Approximate values from a learned model for known or invented materials (not first-principles results).

Compound  Symmetry  Case  Theory  Remark  Result
glassy 75.8SiO2–18Ta2O5–6.2Al2O3 (mol%)  -  -  ML-r2SCAN meta-GGA  a learned potential made the glass  formation energy -2.94 eV/atom
orthorhombic PdSe2  Pbca, #61  absolute temperature 300 K  ML-r2SCAN+rVV10  -  isotope-pure lattice thermal conductivity (LTC) 10.6 W/m-K